According to ML-r²SCAN with hybrid band edges, 3C-SiC with a SnxBe1−xO (x = 0.8) overlayer (remark: a learned potential made the glass; this method failed a lab check) has a conduction-edge offset (barrier for electrons) of 0.27 eV. According to ML-r²SCAN with HSE06's shift, non-crystalline Ti15.1Zr10.3Nb6.8O67.8 (remark: a learned potential made the glass; this method failed a lab check) has an estimated E_Tauc of 4.16 eV. At the ML-DFT-r2SCAN level, Va_O^0 in orthorhombic La2VO5 in Pnma, orthorhombic (O-rich) shows a ΔE_f of 4.94 eV. According to ML-DFT-r2SCAN, Li4EuN2 in I41/amd has an estimated electronic band gap of 0.00 eV. At the ML-DFT-HSE06 level, the (001) surface of orthorhombic CsAg5Se3 in Pmma, orthorhombic (from the bulk band edges) shows a VBM depth below vacuum of 2.90 eV. At the ML model of the study of a defect (r²SCAN+rVV10, against HSE06's band edges) level, Bi_Sn in monoclinic PdSnSe3 in C2/m, monoclinic (remark: further charges may be stable) shows a mid-gap defect formation energy in the most favourable chemical-potential limit of 0.97 eV. According to ML-r²SCAN+rVV10, paired Ag-on-Al and Al-on-Ag antisites in tetragonal AgAlTe2 in I-42d, tetragonal (charge: 0) has a close anti-site pair energy of 1.43 eV. At the ML-r²SCAN+rVV10 level, 1L InSe/Pd(100) shows an unrelaxed W_sep of 1.38 J/m^2. According to ML-HSE06 + spin-orbit coupling, the Si1−xGex (x = 0.53125)/Ge interface grown on GaAs(110) (remark: this method failed a lab check) has a CBM of the second layer relative to the first layer of 0.12 eV. According to ML-DFT-r2SCAN, rhombohedral IrY in R-3m, rhombohedral has a bulk elastic modulus of 127 GPa. At the ML-r²SCAN, averaged at 300 K, over all directions level, NaMgScSe3 in R3m shows an avg. m_h* of 0.75 m₀. At the ML-DFT-r2SCAN level, orthorhombic Co3Cu6Ag3Ge12W4 in P212121, orthorhombic shows a G of 69 GPa. At the ML-r²SCAN+U level, monoclinic ZrMn(CO3)2 in P2/c, monoclinic shows an electron effective mass m* of 3.2 m₀. According to ML-DFT-r2SCAN, the (110) surface of Ba2Fe in I4/mcm has a work function φ of 2.20 eV. According to ML-r²SCAN with HSE06 band edges, HfSi2 on BP(110) (remark: this method failed a lab check) has a Schottky barrier height for electrons of 1.36 eV. According to ML-DFT-r2SCAN, monoclinic Mg4DyO(GdO3)3 in Cm, monoclinic has a static dielectric constant of 21.4. According to ML-DFT-r2SCAN, InPdS in P21/m has an estimated electronic band gap of 0.00 eV. According to ML-r²SCAN+rVV10 on a learned potential's paths, Vac_Cd migration in tetragonal HgCdTe2 in P-4m2, tetragonal (ion charge: 2, path: the easiest) has an activation barrier for hopping of 1.05 eV. At the ML-DFT-r2SCAN level, the (010) surface of Y4In7Ga21Co5Ni15 in Imm2 shows a surface energy of 1.26 J/m^2. According to ML-HSE06 + spin-orbit coupling, In0.375Ga0.625As/In0.0625Al0.375Ga0.5625As on InP(001) (remark: this method failed a lab check) has a VBM of the first layer relative to the second layer of 0.09 eV. At the ML-r²SCAN+rVV10 level, orthorhombic Ca4Te3S in Cmmm, orthorhombic (at 300 K) shows a lattice contribution to thermal conductivity in the isotopically pure limit of 4.8 W m-1 K-1. According to ML-r²SCAN+rVV10, amorphous La57Ta16Al16Ti11 oxide (remark: a learned potential made the glass) has a density (d) of 6.07 g/cm³. According to ML-r²SCAN+rVV10, the CuZn(110)/polar orthorhombic hafnia-structured ZrO2(110) interface (remark: this method failed a lab check) has a work of separation of 1.26 J/m^2. According to ML-DFT-r2SCAN, rhombohedral LaPd4Al3 in R-3m, rhombohedral has a G of 43.8 GPa. According to ML-r²SCAN+rVV10 with HSE06 band edges, I4/mmm Ba2PbO4(112) on Fm-3m Be2C(111) has a VBM of the film relative to the substrate of -2.19 eV. At the ML-DD-RSH-CAM level, Li on Sr's site in Sr2VN3 in Cmc21 (remark: further charges may be stable) shows an acceptor ionization energy (0/−) of 0.68 eV. At the ML-r²SCAN+rVV10 level, orthorhombic Ca3ZnGe2 in Pnma, orthorhombic shows a G of 30.9 GPa. At the ML-r²SCAN+rVV10 level, the (-111) surface of Cs4MnAs2Se8 in P-1 (from the bulk band edges) shows a VBM depth below vacuum of 4.21 eV. According to ML-GW (G0W0@HSE06), tetragonal PtSc2O4 in I4/mmm, tetragonal has an estimated electronic band gap of 1.86 eV. At the ML-DFT-r2SCAN level, a dilute Sn impurity in beta-W shows an enthalpy of solution from the pure element of 1.64 eV. According to ML-DFT-r2SCAN, monoclinic Ti5Sc2Mo2 in C2/m, monoclinic has a plasma energy of 2.26 eV. At the ML-r²SCAN+rVV10 level, orthorhombic CsCuZnHfS4 in Ama2, orthorhombic (remark: without LO-TO splitting) shows a highest-frequency Γ mode without LO–TO splitting of 399 1/cm.